Values estimated by a neural network for known or invented materials.

- CuInP (Cmmm): ML-DFT (r2SCAN) plasma frequency 5.25 eV